Output of a DFT surrogate (not calculations):

When BL Bi$_2$Te$_2$Se is calculated with ML-r²SCAN+rVV10 (remark: this method failed a lab check), the W$_{sep}$ is 0.294 J m-2.

We ran ML-r²SCAN+rVV10 on ULi$_2$I$_6$ [#163] and found that its formation energy from the elements is -1.24 eV atom⁻¹.